The ML-estimated longitudinal sound velocity v_L of Sc2Se3 is 4.53 km s⁻¹.